A fitted model's guesses for materials that may not exist (not simulated directly).

Task: estimate the ML-r²SCAN+rVV10 with HSE06 band edges result for single-layer SnSe₂ contacted by Y(0001) (remark: this method failed a lab check).
Answer: electron barrier height 0.3 eV